Cu5O4 [Cmmm]
functional: ML-r2SCAN, quasi-harmonic to first order
mean linear thermal expansion coefficient at 300 K from r2SCAN: 5.3 10⁻⁶/K

NSi [P213]
functional: ML-r2SCAN
orientation-averaged linear expansion coefficient α(300 K): 3.0 10⁻⁶/K

Cu3SbTe4 [I-42m]
functional: ML-r2SCAN
orientation-averaged linear expansion coefficient α(300 K): 10.9 10⁻⁶/K

LaMg4Zn8 [I4/mmm]
functional: ML-r2SCAN, quasi-harmonic to first order
mean linear thermal expansion coefficient at 300 K from r2SCAN: 19.8 10⁻⁶/K